bilayer Sb$_{2}$BiTe$_{2}$ / ML-r²SCAN+rVV10 (remark: this method failed a lab check) / ideal work of separation 0.357 J/m^2
SrSi3Sb3NO8 [Cmcm], neutral N vacancy, N-rich / ML-r²SCAN / ΔE$_{f}$ 4.35 eV
BaIn2Se4 [Fddd], K on Ba's site / ML-r²SCAN+rVV10 with HSE06 band edges (remark: further charges may be stable) / trap level E$_{t}$ − E$_{v}$ (0/-1) 0.41 eV
BePt$_{4}$S$_{5}$ [I$\bar{4}$m2] / ML-r²SCAN / ε$_{∞}$ (r2SCAN) 10.9
ordered Ba$_{0.25}$Ca$_{0.75}$Al$_{2}$Se$_{3}$S [I$\bar{4}$] / ML-r²SCAN / G-modulus 16.4 GPa
bilayer MnTe / ML-r²SCAN+rVV10 (remark: this method failed a lab check) / ideal work of separation 0.318 J/m^2
VWPd2 [Fm-3m], (221) surface / ML-r²SCAN / work function Φ 4.44 eV
Zr$_{2}$V$_{2}$C$_{3}$ [R$\bar{3}$m] / ML-r²SCAN / room-temperature resistivity 26.1 micro-ohm cm